Estimated by a model fitted to DFT

formula	theory	remark	separation work [J/m2]
R-3c IrF$_{3}$(10-14)/Pnma SrGd$_{2}$O$_{4}$(001)	ML-predicted r²SCAN+rVV10	-	2.79
Pm-3m Ni3Si(100) on I4/mcm CuAl2(110)	ML-predicted r²SCAN+rVV10	-	4.74
R-3m Ti$_{8}$C$_{5}$(01-15)/Imm2 Cu$_{2}$GeTe$_{3}$(010)	ML-predicted r²SCAN+rVV10	-	2.34
Fm-3m Cu(110)/I4/mcm Fe$_{2}$B(211)	ML-predicted r²SCAN+rVV10	-	3.3
P-3c1 Mg$_{4}$Ta$_{2}$O$_{9}$(0001)/F-43m ZnTe(111)A	ML-predicted r²SCAN+rVV10	-	0.62
Im-3m Na(111)/Pm-3m CuAu$_{3}$(111)	ML-predicted r²SCAN+rVV10	-	1.55
Fm-3m Pt(111)/Pm-3m AuZn(100)	ML-predicted r²SCAN+rVV10	-	3.77
I4/mcm Ir$_{3}$Si(101)/I-42d CuInSe$_{2}$(101)	ML-predicted r²SCAN+rVV10	this method failed a lab check: work of separation	1.81
P2/c YTaO$_{4}$(001)/Fm-3m K$_{2}$Pt(110)	ML-predicted r²SCAN+rVV10	-	0.82
Pm-3m YAg(110)/Fm-3m LaTe(100)	ML-predicted r²SCAN+rVV10	-	1.2
Fm-3m Ac(111) on P-3m1 Li2CeN2(0001)	ML-predicted r²SCAN+rVV10	this method failed a lab check: work of separation	0.47
P6/mmm LaGa$_{2}$(0001)/Pm-3n Nb$_{3}$Ge(100)	ML-predicted r²SCAN+rVV10	-	3.28
P2$_{1}$2$_{1}$2$_{1}$ BaSiO$_{3}$(001)/I4$_{1}$/amd TiO$_{2}$(101)	ML-predicted r²SCAN+rVV10	-	0.77
Pm-3m HoHg(111) on Fm-3m BaF2(111)	ML-predicted r²SCAN+rVV10	this method failed a lab check: work of separation	0.89
P4/mcc NbTe$_{4}$(100)/Fm-3m LaS(100)	ML-predicted r²SCAN+rVV10	-	1.25
P-4m2 AlInAs$_{2}$(100) [zincblende (110)]/R-3m KYS$_{2}$(10-14)	ML-predicted r²SCAN+rVV10	-	0.6
Pm-3m LuPd(110)/F-43m ScNiSb(110)	ML-predicted r²SCAN+rVV10	this method failed a lab check: work of separation	2.37
I4/mmm NbGa3(112) on Pm-3m PrCd(100)	ML-predicted r²SCAN+rVV10	-	2.47
Fd-3m Si(110) on I41/a CaMoO4(001)	ML-predicted r²SCAN+rVV10	-	0.99
P-3m1 SrMg$_{2}$Sb$_{2}$(0001)/Cmm2 V$_{2}$MoO$_{8}$(010)	ML-predicted r²SCAN+rVV10	-	1.43
I4$_{1}$md TaAs(001)/P6$_{3}$/mmc Ti(10-11)	ML-predicted r²SCAN+rVV10	-	4.76
Fd-3m YNi$_{2}$(110)/Fm-3m ZrB$_{12}$(110)	ML-predicted r²SCAN+rVV10	-	4.55
Fddd TiSi2(010) on F-43m ZnTe(111)A	ML-predicted r²SCAN+rVV10	this method failed a lab check: work of separation	1.04
Fm-3m Pt(110)/F-43m SiC(110)	ML-predicted r²SCAN+rVV10	this method failed a lab check: work of separation	3.83